amorphous Ti53Se38Ni9 oxide
functional: ML-r2SCAN with HSE06's shift
remark: a learned potential made the glass; this method failed a lab check
RI at 633 nm: 2.157

glassy 73.5SiO2·18.4CaO·8.1P2O5
functional: ML-r2SCAN with HSE06's shift
remark: a learned potential made the glass; this method failed a lab check
RI at 633 nm: 1.517

glassy 87SnO2·9GeO2·4ZnO
functional: ML-r2SCAN with HSE06's shift
remark: a learned potential made the glass; this method failed a lab check
RI at 633 nm: 2.064

amorphous Si50Ni27Al23 oxide
functional: ML-r2SCAN with HSE06's shift
remark: a learned potential made the glass; this method failed a lab check
RI at 633 nm: 1.616

amorphous Si55La27Fe18 oxynitride with 40% N
functional: ML-r2SCAN with HSE06's shift
remark: a learned potential made the glass; this method failed a lab check
RI at 633 nm: 1.992

glassy 62SiO2·14CaO·12ZnO·12TiO2
functional: ML-r2SCAN with HSE06's shift
remark: a learned potential made the glass; this method failed a lab check
RI at 633 nm: 1.645

amorphous Ti84C16 oxide
functional: ML-r2SCAN with HSE06's shift
remark: a learned potential made the glass; this method failed a lab check
RI at 633 nm: 2.309

glassy 50.4P2O5·49.6SiO2
functional: ML-r2SCAN with HSE06's shift
remark: a learned potential made the glass; this method failed a lab check
RI at 633 nm: 1.520

glassy 29.9Bi2O3·42.9PbO·27.3BaO
functional: ML-r2SCAN with HSE06's shift
remark: a learned potential made the glass; this method failed a lab check
RI at 633 nm: 2.233

amorphous Ni52Al18Si16Ti14 oxide
functional: ML-r2SCAN with HSE06's shift
remark: a learned potential made the glass; this method failed a lab check
RI at 633 nm: 1.889

amorphous La63Hf37 oxide
functional: ML-r2SCAN with HSE06's shift
remark: a learned potential made the glass; this method failed a lab check
RI at 633 nm: 2.065

glassy 72.4SiO2·19.5CaO·8.1P2O5
functional: ML-r2SCAN with HSE06's shift
remark: a learned potential made the glass; this method failed a lab check
RI at 633 nm: 1.520

amorphous Mo78Al22 oxide
functional: ML-r2SCAN with HSE06's shift
remark: a learned potential made the glass; this method failed a lab check
RI at 633 nm: 1.869

glassy (In2O3)0.493(WO3)0.507
functional: ML-r2SCAN with HSE06's shift
remark: a learned potential made the glass; this method failed a lab check
RI at 633 nm: 2.044

amorphous Zr67Lu33 oxynitride with 81% N
functional: ML-r2SCAN with HSE06's shift
remark: a learned potential made the glass; this method failed a lab check
RI at 633 nm: 2.68

amorphous Sn58Si21Zn12Al9 oxide
functional: ML-r2SCAN with HSE06's shift
remark: a learned potential made the glass; this method failed a lab check
RI at 633 nm: 1.900

amorphous La56B32Zr12 oxide
functional: ML-r2SCAN with HSE06's shift
remark: a learned potential made the glass; this method failed a lab check
RI at 633 nm: 1.961

amorphous Ta73Sr22Zn5 oxide
functional: ML-r2SCAN with HSE06's shift
remark: a learned potential made the glass; this method failed a lab check
RI at 633 nm: 2.009

glassy 49.2Al2O3·43.8SrO·7Sc2O3
functional: ML-r2SCAN with HSE06's shift
remark: a learned potential made the glass; this method failed a lab check
RI at 633 nm: 1.706

glassy 34.2In2O3·45.6ZnO·20.1SiO2
functional: ML-r2SCAN with HSE06's shift
remark: a learned potential made the glass; this method failed a lab check
RI at 633 nm: 1.989

amorphous Ge35Ga27In19Zn19 oxide
functional: ML-r2SCAN with HSE06's shift
remark: a learned potential made the glass; this method failed a lab check
RI at 633 nm: 1.897

glassy Hf0.84Sr0.16O1.315N0.35
functional: ML-r2SCAN with HSE06's shift
remark: a learned potential made the glass; this method failed a lab check
RI at 633 nm: 2.170

glassy Al0.44La0.39Sr0.17O0.91N0.337
functional: ML-r2SCAN with HSE06's shift
remark: a learned potential made the glass; this method failed a lab check
RI at 633 nm: 2.032

glassy 82ZnO·12SnO2·6SiO2
functional: ML-r2SCAN with HSE06's shift
remark: a learned potential made the glass; this method failed a lab check
RI at 633 nm: 2.014

amorphous Y61Sc33N6 oxide
functional: ML-r2SCAN with HSE06's shift
remark: a learned potential made the glass; this method failed a lab check
RI at 633 nm: 2.034

glassy Si0.71Ca0.29O0.511N0.799
functional: ML-r2SCAN with HSE06's shift
remark: a learned potential made the glass; this method failed a lab check
RI at 633 nm: 1.874

amorphous Zn71Si20Cu9 oxide
functional: ML-r2SCAN with HSE06's shift
remark: a learned potential made the glass; this method failed a lab check
RI at 633 nm: 1.872

glassy Hf0.67Al0.33O1.701N0.09
functional: ML-r2SCAN with HSE06's shift
remark: a learned potential made the glass; this method failed a lab check
RI at 633 nm: 2.023

glassy 73.3SnO2·16.3Ga2O3·10.5SiO2
functional: ML-r2SCAN with HSE06's shift
remark: a learned potential made the glass; this method failed a lab check
RI at 633 nm: 1.982

glassy 56.1TiO2·22.3Al2O3·21.6B2O3
functional: ML-r2SCAN with HSE06's shift
remark: a learned potential made the glass; this method failed a lab check
RI at 633 nm: 1.922

amorphous Al66Ta27Ba7 oxide
functional: ML-r2SCAN with HSE06's shift
remark: a learned potential made the glass; this method failed a lab check
RI at 633 nm: 1.818

glassy Si26C24O8H42 (density 2.309 g/cm³)
functional: ML-r2SCAN with HSE06's shift
remark: a learned potential made the glass; this method failed a lab check
RI at 633 nm: 2.101